A fitted model's guesses for possibly hypothetical materials.

AgCuInGaTe₄ [I-4, #82], N at the Te position (N_Te), under the most favorable growth conditions for the defect | ML-r2SCAN+rVV10 with HSE06 band edges (remark: further charges may be stable) | formation energy at the VBM for charge state -1: 3.22 eV
CaCr₄GaNi₃B₆ [P-4m2, #115] | ML-r2SCAN meta-GGA | reflectance at 550 nm: 51.8 %
La3Co2Ga2N3 [P21/m] | ML-r2SCAN meta-GGA | 33 component of the elastic stiffness tensor in Voigt notation: 189 GPa
Y2HfMgAl2O2 [P4/nmm] | ML-r2SCAN meta-GGA | DOS at EF: 0.321 per eV per atom
barium calcium mercury arsenide (BaCaHgAs₂) [Cmc2₁, #36] | ML-r2SCAN+rVV10 | heat of formation with spin-orbit effects included: -1.11 eV per atom
thallium actinium protactinium telluride (TlAc₂PaTe₆) [R3, #146] | ML-r2SCAN+rVV10 shifted to the HSE06 gap | Δn(λ → ∞): 0.047
thallium lanthanum chloride (Tl₃LaCl₆) [C2, #5] | ML-r2SCAN+rVV10 | density ρ: 4.89 g/cc
magnesium palladium telluride (Mg₄Pd₅Te₄) [R3m, #160] | ML-r2SCAN meta-GGA | DOS at EF: 0.281 per eV per atom